Estimated by a model fitted to DFT

ML-predicted HSE06 run on 2H-molybdenum disulfide, S_Mo–Na_i complex finished: binding energy Eb ((S_Mo–Na_i)^{+1} formed from S_Mo^{0} + Na_i^{+1}, positive = bound) = 0.27 eV
estimated HSE06 run on HfO2 [Pca21], Ni on Hf's site next to P on O's site finished: binding energy Eb (neutral pair from neutral constituents, positive = bound) = 4.37 eV
ML-predicted HSE06 run on gallium nitride, Hf_Ga–Hf_Ga complex finished: binding energy Eb ((Hf_Ga–Hf_Ga)^{+2} formed from Hf_Ga^{+1} + Hf_Ga^{+1}, positive = bound) = -0.37 eV
estimated HSE06 run on CuAu-I ordered In0.5Ga0.5As [P-4m2], S_As–Sr_In complex, an ordered alloy finished: binding energy Eb (Fermi level at the valence band maximum, positive = bound) = 0.68 eV
ML-predicted HSE06 run on α-quartz germanium dioxide [P3121], Sr_Ge–Cl_i complex finished: binding energy Eb ((Sr_Ge–Cl_i)^{-1} formed from Sr_Ge^{-2} + Cl_i^{+1}, positive = bound) = 2.76 eV
estimated HSE06 run on zinc-blende silicon carbide, Cl_C–V_Si complex finished: binding energy Eb (Fermi level at the conduction band minimum, positive = bound) = 5.05 eV
ML-estimated HSE06 run on silicon, Ag_Si–Pt_Si complex finished: binding energy Eb ((Ag_Si–Pt_Si)^{0} formed from Ag_Si^{0} + Pt_Si^{0}, positive = bound) = 1.54 eV
estimated HSE06 run on monoclinic gallium oxide, C_O–Te_O complex finished: binding energy Eb ((C_O–Te_O)^{+2} formed from C_O^{+2} + Te_O^{0}, positive = bound) = 0.92 eV
ML-predicted HSE06 run on 2H-tungsten diselenide, Ga_W–Sn_W complex finished: binding energy Eb ((Ga_W–Sn_W)^{-3} formed from Ga_W^{-2} + Sn_W^{-1}, positive = bound) = -0.52 eV
surrogate HSE06 run on cubic Sc2O3 [Ia-3], Al on Sc's site next to C on O's site finished: binding energy Eb ((Al_Sc–C_O)^{-2} formed from Al_Sc^{0} + C_O^{-2}, positive = bound) = 0.49 eV
ML-estimated HSE06 run on zirconium silicate [I41/amd], Ti_Zr–Y_Zr complex finished: binding energy Eb ((Ti_Zr–Y_Zr)^{0} formed from Ti_Zr^{0} + Y_Zr^{0}, positive = bound) = 0.3 eV
ML-HSE06 run on diamond (carbon), Mg_C–Cl_i complex finished: binding energy Eb (neutral pair from neutral constituents, positive = bound) = 4.92 eV
surrogate HSE06 run on magnesium oxide, Cu_Mg–Te_O complex finished: binding energy Eb ((Cu_Mg–Te_O)^{+4} formed from Cu_Mg^{+1} + Te_O^{+3}, positive = bound) = 0.85 eV
ML-HSE06 run on sapphire (alumina), Br_O–Mg_Al complex finished: binding energy Eb ((Br_O–Mg_Al)^{+1} formed from Br_O^{+1} + Mg_Al^{0}, positive = bound) = 1.01 eV
surrogate HSE06 run on tungstenite (tungsten disulfide) [P63/mmc], Re_W–Ta_W complex finished: binding energy Eb (Fermi level at the valence band maximum, positive = bound) = 0.43 eV
ML-predicted HSE06 run on zinc-blende SiGe [F-43m], vacancy of Si next to interstitial Cu, an ordered alloy finished: binding energy Eb ((V_Si–Cu_i)^{-1} formed from V_Si^{-2} + Cu_i^{+1}, positive = bound) = 1.75 eV
ML-HSE06 run on cassiterite (tin dioxide), Ag_Sn–Cl_O complex finished: binding energy Eb ((Ag_Sn–Cl_O)^{0} formed from Ag_Sn^{-1} + Cl_O^{+1}, positive = bound) = 1.64 eV
ML-predicted HSE06 run on ordered Hf0.5Zr0.5O2 [Pc], Fe_Hf–H_i complex, an ordered alloy finished: binding energy Eb ((Fe_Hf–H_i)^{+1} formed from Fe_Hf^{0} + H_i^{+1}, positive = bound) = 0.28 eV
surrogate HSE06 run on m-zirconia, Be_Zr–Cu_i complex finished: binding energy Eb ((Be_Zr–Cu_i)^{0} formed from Be_Zr^{-2} + Cu_i^{+2}, positive = bound) = 2.29 eV
ML-predicted HSE06 run on cubic zinc sulfide, Sr_Zn–V_S complex finished: binding energy Eb (Fermi level at the valence band maximum, positive = bound) = 0.83 eV
ML-estimated HSE06 run on BN [F-43m], Ca on B's site next to Ti on B's site finished: binding energy Eb (neutral pair from neutral constituents, positive = bound) = 3.91 eV
surrogate HSE06 run on c-indium oxide, Ba_In–Be_In complex finished: binding energy Eb (Fermi level in the middle of the gap, positive = bound) = 1.01 eV
ML-predicted HSE06 run on hafnium silicate [I41/amd], Al_Hf–H_i complex finished: binding energy Eb ((Al_Hf–H_i)^{+1} formed from Al_Hf^{0} + H_i^{+1}, positive = bound) = 0.44 eV
surrogate HSE06 run on beta-silicon nitride [P63/m], Ti_Si–Zr_Si complex finished: binding energy Eb (neutral pair from neutral constituents, positive = bound) = 0.09 eV
ML-estimated HSE06 run on alpha-quartz SiO2 [P3221], Ga on Si's site next to interstitial Be finished: binding energy Eb ((Ga_Si–Be_i)^{+1} formed from Ga_Si^{-1} + Be_i^{+2}, positive = bound) = 3.01 eV
ML-predicted HSE06 run on zinc-blende InP [F-43m], Se on P's site next to interstitial Fe finished: binding energy Eb (Fermi level at the conduction band minimum, positive = bound) = 0.05 eV
ML-predicted HSE06 run on wurtzite beryllium oxide [P63mc], As_Be–Co_i complex finished: binding energy Eb ((As_Be–Co_i)^{-2} formed from As_Be^{-1} + Co_i^{-1}, positive = bound) = 2.34 eV
ML-predicted HSE06 run on germanium, Co_i–Ni_i complex finished: binding energy Eb (Fermi level at the conduction band minimum, positive = bound) = 0.11 eV
ML-HSE06 run on zinc oxide, As_Zn–S_O complex finished: binding energy Eb ((As_Zn–S_O)^{+3} formed from As_Zn^{+3} + S_O^{0}, positive = bound) = -0.01 eV
surrogate HSE06 run on zinc-blende GaSb [F-43m], Y on Ga's site next to interstitial Cl finished: binding energy Eb (Fermi level at the valence band maximum, positive = bound) = 0.3 eV